Machine-learning estimates, not calculations

| Crystal | Method | Remark | Work of separation [J/m²] |
|---|---|---|---|
| film of fcc Rh(100) on tetragonal Cu₂S(101) | estimated r²SCAN+rVV10 | this method failed a lab check: work of separation | 2.75 |
| Fd-3m LaMg2(100) on Cc Cu2SiS3(010) | estimated r²SCAN+rVV10 | this method failed a lab check: work of separation | 1.9 |
| P6/mmm YB2(11-20) on Pm-3m LaPd3(100) | estimated r²SCAN+rVV10 | - | 3.45 |
| Zn(0001)/C(111) (diamond type) stack | estimated r²SCAN+rVV10 | this method failed its lab check | 0.67 |
| P63/mmc Mg(10-11) on Pmmn RuB2(100) | estimated r²SCAN+rVV10 | - | 2.73 |
| Pm-3n Cr3Si(100) on Fm-3m ErSb(100) | estimated r²SCAN+rVV10 | - | 2.82 |
| Pn-3m SiC2N4(100) on P4/nmm SrHBr(001) | estimated r²SCAN+rVV10 | - | 0.5 |
| film of hexagonal perovskite Ba₅Ta₄O₁₅(0001) on orthorhombic SrZnO₂(001) | estimated r²SCAN+rVV10 | - | 0.73 |
| I4/mmm VNi3(112) on P63/mmc Zr2InN(0001) | estimated r²SCAN+rVV10 | - | 4.84 |
| film of tetragonal Mo₂B(211) on α-MoGe₂(001) | estimated r²SCAN+rVV10 | - | 4.02 |
| film of fcc Cu(100) on tetragonal MnIr(112) | estimated r²SCAN+rVV10 | - | 3.57 |
| film of cubic LaNi₂(100) on orthorhombic K₂Se₃(010) | estimated r²SCAN+rVV10 | this method failed a lab check: work of separation | 2.47 |
| Fm-3m DyH2(111) on P63/mmc Zn(0001) | estimated r²SCAN+rVV10 | - | 1.45 |
| film of tetragonal CuAu(101) on tetragonal ZnSnAs₂(101) | estimated r²SCAN+rVV10 | this method failed a lab check: work of separation | 1.19 |
| Pm-3m UO3(110) on I-42d MgGeAs2(001) | estimated r²SCAN+rVV10 | - | 1.44 |
| film of cubic HoTl(110) on orthorhombic Ca₃SiO(001) | estimated r²SCAN+rVV10 | this method failed a lab check: work of separation | 1.3 |
| F-43m LiZnN(100) on Fd-3m C(100) | estimated r²SCAN+rVV10 | - | 1.38 |
| In(101)/calcium hexaboride-type LaB₆(111) stack | estimated r²SCAN+rVV10 | this method has passed no lab check, and failed one on pairs that react | 0.92 |
| P6322 Ni3N(10-11) on Im-3m Mo(110) | estimated r²SCAN+rVV10 | - | 4.81 |
| Pnma HfSi(001) on Cmcm VB(111) | estimated r²SCAN+rVV10 | - | 3.3 |
| film of AlB2-type YSi₂(112̄0) on tetragonal PaAs₂(001) | estimated r²SCAN+rVV10 | - | 1.03 |
| Immm Ti3B4(001) on F-43m ZnS(110) | estimated r²SCAN+rVV10 | this method failed a lab check: work of separation | 1.71 |
| film of cubic ZrN(100) on cubic PdCu₃(110) | estimated r²SCAN+rVV10 | - | 2.44 |
| P63/mmc K3As(10-10) on P63/mmc WSe2(0001) | estimated r²SCAN+rVV10 | - | 0.31 |
| P6/mmm YSi2(11-20) on P21 Te2O5(10-1) | estimated r²SCAN+rVV10 | this method failed a lab check: work of separation | 2.79 |
| film of cubic AlP(110) on cubic CeO₂(110) | estimated r²SCAN+rVV10 | - | 2.04 |
| Pm-3m MgAg(100) on P63/mmc Sr(10-11) | estimated r²SCAN+rVV10 | - | 1.53 |
| film of orthorhombic BaPd(010) on tetragonal Pt₃Ge(211) | estimated r²SCAN+rVV10 | - | 2.42 |
| film of hexagonal NbN(101̄0) on tetragonal Sn(100) | estimated r²SCAN+rVV10 | - | 1.06 |
| film of ferroelectric orthorhombic HfO₂(110) on wolframite InNbO₄(110) | estimated r²SCAN+rVV10 | - | 3.12 |
| film of monoclinic Ni₃Sn₄(001) on hexagonal Re(101̄1) | estimated r²SCAN+rVV10 | - | 3.6 |
| film of enargite-type Cu₃PSe₄(010) on A-type Nd₂O₃(0001) | estimated r²SCAN+rVV10 | - | 0.65 |